# ML estimates for real and hypothetical materials

Co2 Pd1 Pt1 (space group P2$_{1}$/m); ML-r2SCAN; plasma frequency 5.57 eV
Fm-3m NaCl(100) on I-42m Ag2BaGeS4(001); ML-r²SCAN+rVV10 with HSE06 band edges; barrier height for holes going from NaCl to Ag$_{2}$BaGeS$_{4}$ -2.72 eV
Fr2Mg19Sb16 (space group Cmcm); ML-HSE06; electronic dielectric constant 10.6
indium(III) phosphate (space group C222$_{1}$); ML-HSE06; electronic dielectric constant 2.61
CoGeO4 (space group I-4); ML-r2SCAN; shear modulus μ 10.8 GPa
Pb(111)/1L-WSi$_{2}$N$_{4}$; ML-r²SCAN+rVV10 with HSE06 band edges (remark: this method failed a lab check); E$_{c}$ − E$_{F}$ at the interface 0.64 eV
I4/mmm Ca4As2O(001) on Fm-3m MgO(100); ML-r²SCAN+rVV10 (remark: this method failed a lab check); interface separation energy 0.56 J/m^2
Ga1 In1 Nd2 O6 (space group Pbcn); ML-r2SCAN (remark: without LO-TO splitting); maximum zone-center phonon frequency (no LO-TO splitting) 670 cm⁻¹
Ga2 Ta1 (space group P6$_{4}$22), (10$\bar{1}$3) face; ML-r2SCAN; surface energy γ 1.59 J/m^2
SiO$_{2}$–SrO glass (84 mol% SiO$_{2}$, 16 mol% SrO); an ML model of a learned potential; density 2.58 g/cm3
V4N3 (space group R-3m), (01-111) surface; ML-PBEsol; vacuum work function 3.76 eV
B5 C2 N3 Na2 (space group C2/c), (10$\bar{1}$) face, from the bulk band edges; ML-HSE06; VBM depth below vacuum 4.11 eV
film of cubic AuZn(110) on 6H SiC(0001)A, lattice match 2; ML-r²SCAN+rVV10 (remark: this method failed a lab check); interface separation energy 3.12 J/m^2
GaAs/Al$_{0.5}$Ga$_{0.5}$As$_{0.4375}$P$_{0.5625}$ heterojunction on GaAs(110); ML-HSE06 with spin–orbit coupling (remark: this method failed a lab check); barrier height for holes going from GaAs to Al$_{0.5}$Ga$_{0.5}$As$_{0.4375}$P$_{0.5625}$ 0.47 eV
BiOCl (space group P4/nmm); ML-r²SCAN+rVV10 (remark: without LO-TO splitting); maximum zone-center phonon frequency (no LO-TO splitting) 495 cm⁻¹
Nb$_{2}$O$_{5}$–La$_{2}$O$_{3}$ glass (65 mol% Nb$_{2}$O$_{5}$, 35 mol% La$_{2}$O$_{3}$); ML-r²SCAN with HSE06's shift (remark: a learned potential made the glass; this method failed a lab check); predicted Tauc band gap 4.47 eV